Surrogate-model predictions

crystal, space group, system, method, remark, result
BAs, F-43m, "Pt migration by the interstitial mechanism, zinc-blende, charge +2", ML-predicted DFT-r2SCAN, -, migration barrier 1.78 eV
monoclinic HfO2, -, (Li_{i} + H_{i}) complex, estimated DFT-HSE06, -, complex binding energy for H_{i}⁻ + Li_{i}⁻ ⇌ (H_{i}-Li_{i})²⁻ (> 0 is attractive) 0.06 eV
zinc-blende ZnTe, "F-43m, cubic", "diffusion of interstitial Pd, neutral", ML-DFT-r2SCAN, -, migration barrier 0.4 eV
alpha-Al2O3, R-3c, Li on Al's site next to a vacancy of O, estimated DFT-HSE06, -, complex binding energy for neutral defects (> 0 is attractive) 7.49 eV
tetragonal ZrO2, "P4_2/nmc, tetragonal", "O-vacancy-assisted migration of O-site S, neutral", ML-DFT-r2SCAN, -, migration barrier 2.76 eV
MgO (magnesium oxide), "Fm-3m, cubic", (Na_{Mg} + Hf_{Mg}) complex, ML-estimated DFT-HSE06, -, complex binding energy for Fermi level in the middle of the gap (> 0 is attractive) 0.9 eV
zinc-blende Si0.5Ge0.5, -, "(Pd_{Si} + C_{Si}) complex, long-range-ordered alloy", surrogate DFT-HSE06, shallow levels aren't counted, charge-state transition level (+/0) referenced to the VBM 0.08 eV
zinc-blende AlAs, -, (Na_{i} + F_{As}) complex, estimated DFT-HSE06, -, complex binding energy for F_{As}⁰ + Na_{i}⁺ ⇌ (F_{As}-Na_{i})⁺ (> 0 is attractive) 0.6 eV
bromellite (BeO), -, (N_{i} + C_{Be}) complex, estimated DFT-HSE06, -, complex binding energy for C_{Be}²⁻ + N_{i}⁻ ⇌ (C_{Be}-N_{i})³⁻ (> 0 is attractive) 2.85 eV
ZrSiO4, I41/amd, Cu on Zr's site next to Na on Zr's site, ML-predicted DFT-HSE06, -, complex binding energy for Cu_{Zr}⁻ + Na_{Zr}³⁻ ⇌ (Cu_{Zr}-Na_{Zr})⁴⁻ (> 0 is attractive) -0.29 eV
beta-Si3N4, P63/m, K on Si's site next to Nb on Si's site, estimated DFT-HSE06, shallow levels aren't counted, charge-state transition level (3-/4-) referenced to the VBM 5.54 eV
alpha-quartz SiO2, "P3_221, trigonal", (Sc_{Si} + As_{Si}) complex, ML-predicted DFT-HSE06, shallow levels aren't counted, charge-state transition level (0/2-) referenced to the VBM 5.36 eV